Surrogate-model predictions

We ran ML-predicted r²SCAN+rVV10 on rhombohedral AgInO2(01-12) covered by orthorhombic VB(010) (remark: this method failed a lab check: work of separation) and found that its work of separation is 2.73 J/m2.
When R-3m CdCN2(01-12) on Pnna BiTaO4(010) is calculated with ML-predicted r²SCAN+rVV10, the work of separation is 0.33 J/m2.
When matlockite-type PbBrF(001) covered by hcp Tl(0001) is calculated with ML-predicted r²SCAN+rVV10 (remark: this method failed a lab check: work of separation), the work of separation is 0.32 J/m2.
When cubic Ge(111) covered by rock-salt KH(100) is calculated with ML-predicted r²SCAN+rVV10, the work of separation is 0.91 J/m2.
When orthorhombic RuAs2(101) covered by tetragonal Ba2PbO4(001) is calculated with ML-predicted r²SCAN+rVV10, the work of separation is 1.51 J/m2.
When rhombohedral Sb2Te2Se(0001) covered by monoclinic Pt6Si5(001) is calculated with ML-predicted r²SCAN+rVV10 (remark: this method failed a lab check: work of separation), the work of separation is 1 J/m2.
When fcc Cu(111) covered by MAX-phase Ti2AlN(10-10) is calculated with ML-predicted r²SCAN+rVV10, the work of separation is 2.11 J/m2.
When hexagonal MgTe(10-10) covered by tetragonal TiAl3(101) is calculated with ML-predicted r²SCAN+rVV10 (remark: this method failed a lab check: work of separation), the work of separation is 1.19 J/m2.
We ran ML-predicted r²SCAN+rVV10 on columbite MgNb2O6(100) covered by cubic ZnGa2O4(111) and found that its work of separation is 3.1 J/m2.
We ran ML-predicted r²SCAN+rVV10 on cubic Si(110) covered by orthorhombic Ti6Ge5(110) (remark: this method failed a lab check: work of separation) and found that its work of separation is 3.14 J/m2.
When cubic CdF2(111) covered by trigonal TiS2(0001) is calculated with ML-predicted r²SCAN+rVV10, the work of separation is 0.3 J/m2.
We ran ML-predicted r²SCAN+rVV10 on fcc Pd(111) covered by tetragonal Sn(100) and found that its work of separation is 3.23 J/m2.
When Fd-3m YPt2(111) on P4/mmm FePd(101) is calculated with ML-predicted r²SCAN+rVV10, the work of separation is 3.47 J/m2.
We ran ML-predicted r²SCAN+rVV10 on cubic PbS(100) covered by cubic TiRu(100) (remark: this method failed a lab check: work of separation) and found that its work of separation is 2.66 J/m2.
When hexagonal Sr(10-10) covered by cubic HoTl(100) is calculated with ML-predicted r²SCAN+rVV10, the work of separation is 1.69 J/m2.
We ran ML-predicted r²SCAN+rVV10 on Al(111) on Mo2C(101) (ζ-Fe2N structure) (remark: this method has passed no lab check, and failed one on pairs that react) and found that its work of separation is 3.43 J/m2.
When Y(0001)/Li3PO4(010) is calculated with ML-predicted r²SCAN+rVV10 (remark: this method failed a lab check: a work of adhesion's change between two substrates), the work of separation is 0.78 J/m2.
When orthorhombic BaH2(001) covered by hexagonal Hf5Al3N(0001) is calculated with ML-predicted r²SCAN+rVV10 (remark: this method failed a lab check: work of separation), the work of separation is 1.81 J/m2.
We ran ML-predicted r²SCAN+rVV10 on P-3m1 CaZn2P2(0001) on Fm-3m CaO(100) and found that its work of separation is 0.97 J/m2.
We ran ML-predicted r²SCAN+rVV10 on tetragonal CdZnTe2(100) [zincblende (110)] covered by orthorhombic P(010) and found that its work of separation is 0.26 J/m2.
When Ba(110) on LiCl(001) (rock salt structure) is calculated with ML-predicted r²SCAN+rVV10 (remark: this method failed a lab check: a work of adhesion's change between two substrates), the work of separation is 0.37 J/m2.
We ran ML-predicted r²SCAN+rVV10 on cubic CaTe(100) covered by orthorhombic Si2CN4(100) and found that its work of separation is 0.92 J/m2.
When tetragonal PdSe(001) covered by tetragonal ZnSnP2(100) is calculated with ML-predicted r²SCAN+rVV10, the work of separation is 1.09 J/m2.
We ran ML-predicted r²SCAN+rVV10 on MAX-phase V2GaC(0001) covered by tetragonal Fe2B(101) and found that its work of separation is 5.16 J/m2.